# Learned estimates of DFT results for possibly hypothetical materials

We ran ML-r2SCAN shifted to the HSE06 gap + spin-orbit coupling on Sr3Bi(BO3)3 [No. 148] and found that its real part of the refractive index at 589 nm with the electric field perpendicular to c is 1.91.